Estimates, from a fitted model

# ML-estimated coefficient of thermal conductivity [W/m·K]; ML-estimated melting temperature [kelvin]; ML-estimated heat of formation [eV/atom]; ML-estimated volume modulus [GPa]; ML-estimated maximum zone-centre phonon frequency [cm^-1]
Pb2Sm2O7, 1.82 1834 -2.32 163 648
ZrCo0.4Fe0.6Sb, 9.9 1657 -0.65 128 261
SnO7I2, 2.12 822 -0.74 30.3 817
VIn2Se4, 1.28 1141 -0.68 34.0 303
Ta1.4V0.6PbO6, 1.43 1519 -2.52 107 970
Sn0.3Ca0.7Se, 1.22 1540 -1.65 48.3 208
BiLaZr, 6.4 1920 -0.80 64 166
Al14Ba12O33, 2.55 2064 -3.38 93 898
V0.6Sb1.4S3, 1.11 944 -0.50 31.3 388
AgHfGe, 11.1 1771 -0.46 127 226
Br0.75LaP0.25Se4, 0.70 1034 -1.16 29.8 387
InYSi2O7, 5.2 2033 -3.09 156 1079
BiKSO, 1.10 1018 -1.17 36.8 530
Ni3Tb3Sb4, 3.10 1708 -0.94 94 219
Ca0.6Ba0.4F2 (Fm-3m), 3.48 1500 -4.22 67 356
Ga4MgSe7, 1.66 1259 -0.91 43.2 332